{"formula": "amorphous SiO2/HfO2 with an oxide layer of 75% Lu and 25% C", "xc": "ML-r2SCAN", "remark": "a learned potential made the glass; this method failed a lab check; the HfO2 is largely crystalline", "threshold shift [V]": -0.279}